Learned estimates of DFT results (not first-principles results).

With ML-r2SCAN+rVV10, we obtain for monolayer PtS2/Nb2CS2 an unrelaxed separation energy per unit area of 0.3 J/m^2. With ML-r2SCAN+rVV10, we obtain for monolayer SnSe/graphite an unrelaxed separation energy per unit area of 0.3 J/m^2. With ML-r2SCAN+rVV10, we obtain for monolayer MoSSe (S side down)/graphite an unrelaxed separation energy per unit area of 0.3 J/m^2. With ML-r2SCAN+rVV10, we obtain for monolayer phosphorene/MoSi2(110) an unrelaxed separation energy per unit area of 1.7 J/m^2.